{"compound": "SrSnSiO5", "space_group": "C2/c", "method": "ML-r2SCAN", "Debye temperature from the mean phonon frequency [K]": 794}
{"compound": "NaTiGe2O6", "space_group": "P-1", "method": "ML-r2SCAN+U", "Debye temperature from the mean phonon frequency [K]": 738}
{"compound": "Sn2PtBi3", "space_group": "P6/mmm", "method": "ML-r2SCAN", "Debye temperature from the mean phonon frequency [K]": 152}
{"compound": "CaMgH4", "space_group": "Cmc2_1", "method": "ML-r2SCAN", "Debye temperature from the mean phonon frequency [K]": 1325}
{"compound": "Cu3GeO2(TaO4)2", "space_group": "P21/m", "method": "ML-r2SCAN", "Debye temperature from the mean phonon frequency [K]": 706}
{"compound": "W2ScNpO6", "space_group": "Fm-3m", "method": "ML-r2SCAN", "Debye temperature from the mean phonon frequency [K]": 623}
{"compound": "Cu2Cd3P10", "space_group": "R3m", "method": "ML-r2SCAN+rVV10", "Debye temperature from the mean phonon frequency [K]": 473}
{"compound": "La2AuO2", "space_group": "I4/mmm", "method": "ML-r2SCAN", "Debye temperature from the mean phonon frequency [K]": 388}
{"compound": "Na2TiBr6", "space_group": "Fm-3m", "method": "ML-r2SCAN+rVV10", "Debye temperature from the mean phonon frequency [K]": 224}
{"compound": "Cu3SnPb2Br18", "space_group": "P1", "method": "ML-r2SCAN", "Debye temperature from the mean phonon frequency [K]": 202}
{"compound": "Zr3TiBe4S12", "space_group": "P2_1/m", "method": "ML-r2SCAN", "Debye temperature from the mean phonon frequency [K]": 542}
{"compound": "Ca2BiH", "space_group": "P4/nmm", "method": "ML-r2SCAN", "Debye temperature from the mean phonon frequency [K]": 578}
{"compound": "CaSbSe3", "space_group": "C2/m", "method": "ML-r2SCAN+rVV10", "Debye temperature from the mean phonon frequency [K]": 247}
{"compound": "Hf2AlN", "space_group": "P6_3/mmc", "method": "ML-r2SCAN", "Debye temperature from the mean phonon frequency [K]": 505}
{"compound": "lenaite (AgFeS2)", "method": "ML-r2SCAN+rVV10", "Debye temperature from the mean phonon frequency [K]": 371}
{"compound": "Hf4BTe5", "space_group": "C2/m", "method": "ML-r2SCAN+rVV10", "Debye temperature from the mean phonon frequency [K]": 301}